Estimates only: a machine-learned model predicted what each named method would give, and no value below is a calculation or measurement. Some random noise has been added.

With exchange and correlation described by estimated HSE06, the neutral-pair binding energy (positive when the pair is more stable than its separate neutral parts) for the nearest-neighbour configuration of Re on the Ge sublattice and the Pt interstitial in germanium is about 1.4 eV.
Using estimated HSE06, we find that the pair binding energy for the nearest-neighbour pair of a single Mn interstitial and a substitutional vanadium atom in Si (Fd-3m) (remark: all defects neutral) is about 1.6 eV.
At the estimated HSE06 level, the interstitial trapping energy (energy before capture minus energy after, neutral charge states throughout) for a complex of one vacancy and two C on adjoining lattice sites in germanium with interstitial Zn attached is 5.17 eV.
For reference, the estimated HSE06 neutral binding energy (referenced to the two isolated neutral defects, positive if pairing is favoured) for interstitial Li as a nearest neighbour of Sn substituting for Ge in SiGe, ordered as zinc blende (the real alloy is random) is about 0.00 eV.
With exchange and correlation described by estimated HSE06, the defect binding energy (pair and separate parts all uncharged, positive means bound) for the Pt_i defect and the Nb_i defect side by side in SiGe, ordered as zinc blende (the real alloy is random) is 1.0 eV.
For the neutral binding energy (referenced to the two isolated neutral defects, positive if pairing is favoured) of the nearest-neighbour configuration of one W atom in place of a host Si atom and F on the Ge sublattice in SiGe, ordered as zinc blende (the real alloy is random), estimated HSE06 yields 3.0 eV.
The estimated HSE06 data give the association energy (energy released on pairing, with all species neutral) for the nearest-neighbour pair of one Ti atom in an interstitial position and interstitial Pd in germanium as about 0.9 eV.
System: a single Cl atom replacing Ge paired with Nb at an interstitial site at nearest-neighbour distance in germanium; functional: estimated HSE06; defect-pair binding energy (all species neutral, positive for attraction): 2.2 eV.
We consider the Al interstitial with As substituting for Si as its nearest neighbour in SiGe, ordered as zinc blende (the real alloy is random), for which the estimated HSE06 defect-pair binding energy (all species neutral, positive for attraction) is about 0.32 eV.
According to estimated HSE06, the binding energy (separated minus paired, all defects neutral) for the B-on-Ge substitution immediately neighbouring substitutional F on the Ge site in SiGe (F-43m) equals 0.9 eV.
This section concerns a single vanadium interstitial directly beside a single Pd atom replacing Si in Si, whose binding energy (energy released when two neutral defects form a neutral pair) in estimated HSE06 is 1.9 eV.
